Estimates from a network trained on simulations for materials that may not exist

When Mg4TeSe3 [Pmm2] is calculated with ML-r2SCAN+rVV10, the average electron effective mass is 0.231 mₑ. When the RhTe₂/ML PdS₂ contact is calculated with ML-r2SCAN+rVV10, the unrelaxed work of separation W_sep is 0.32 J/m². When a ScRh₃/Si (110) stack is calculated with ML-r2SCAN with HSE06 band edges (remark: this method failed a lab check), the barrier height Φ_Bn is 0.57 eV. When orthorhombic Al₅Mo₇N₁₄ [Cmcm] is calculated with ML-r2SCAN meta-GGA, the compression modulus is 297 GPa. When an orthorhombic Ca₃SiO (100)/hexagonal MoSe₂ (0001) stack, fit 2 is calculated with ML-r2SCAN+rVV10 with HSE06 band edges, the VBO (Ca₃SiO − MoSe₂) is 1.21 eV. We ran ML-r2SCAN+rVV10 on VN (110) (rock salt type) covered by AgMg (110) (remark: this method failed a lab check) and found that its reversible work per unit area to separate the interface into two free surfaces is 2.32 J/m². When the TaC (100)/ML TiS₃ contact is calculated with ML-r2SCAN+rVV10 with HSE06 band edges (remark: this method failed a lab check), the barrier height Φ_Bn is 0.10 eV. We ran ML-PBEsol with spin–orbit coupling on orthorhombic BaMg₂Pt [Cmcm] and found that its resistivity ρ at 300 K is 35.3 micro-ohm cm. We ran ML-r2SCAN meta-GGA on a PtTe₂/Cd₂SeTe (110) stack and found that its interface energy is 0.59 J/m². When a single Mg ↔ Ti site swap in rhombohedral magnesium titanate (MgTiO₃) [R3̄] (charge: 0) is calculated with ML-r2SCAN+U, the total energy change on exchanging the positions of two nearby atoms is 1.32 eV. We ran ML-r2SCAN+rVV10 on hexagonal cesium magnesium bromide (CsMgBr₃) [P6₃/mmc] and found that its formation enthalpy is -1.91 eV/atom. We ran ML-r2SCAN meta-GGA on the (201) facet of orthorhombic Y₂Ir₃Si₄ [Cmce] and found that its surface energy γ is 1.71 J/m².